Rough figures, taken from calculations and perturbed at random.

Based on approximate r²SCAN (VASP, relaxed, force limit: 0.01), the E_seg relative to the bulk for sulfur replacing silicon at site 1 (surrounded by 1 Ge and 3 Si) in atomic layer 4 of sample 4 of an amorphous Ti0.33(Si,Ge)0.67 contact on Si0.5Ge0.5 is estimated at about -0.3 eV.
In the approximate HSE06 description of the N–Nb complex (N_O–Nb_Sn) in tetragonal rutile tin dioxide, the binding energy (neutral pair from neutral constituents, energy cost of separating the pair) is about 1.9 eV.
Applied to interstitial chlorine at the interface of germanium grown on (001)-oriented silicon (1.69×10¹⁴ cm⁻²) (remark: another sort of site lies lower), approximate r2SCAN gives the interface segregation energy E_seg with respect to bulk Si as about -0.01 eV.
Method: approximate r²SCAN (VASP, on a learned potential's structure, cutoff ev: 450, mesh ang: 32); property: energy of segregation per defect; structure: a Σ3 twist (110) grain boundary in Cu with O for its roomy atom and S for its tight atom; value: about -0.45 eV.
At the approximate r²SCAN+rVV10 with HSE06 band edges level, the CBO (film relative to the substrate) for Hg3S2Cl2 (100)/TbNiSb (100) (remark: 4f levels left out) is 0.29 eV.
Approximate r2SCAN lowest site segregation energy ΔE_seg for iridium containing dissolved oxygen at 800 kelvin: about -1.53 eV.
Approximate r2SCAN puts the Q (diffusion) for Cr migration by the vacancy mechanism in Ni (Fm-3m, fcc, on Ni's site, paired with a vacancy of Ni) at 2.43 eV.
The approximate HSE06 value of the migration barrier for 3D diffusion for interstitial W diffusion in cubic zinc telluride (F-43m, zinc-blende, q = 0, unpaired electrons: 4) (remark: The search reached its limit of time before it had tried every likely hop, so a lower path is likelier than usual) is 0.42 eV.
Our approximate r2SCAN estimate of the ΔEm ([0 1 0] direction) for interstitial Ar diffusion in monoclinic IGZO (P2/m, ordered crystalline, q = 0) is 0.8 eV.
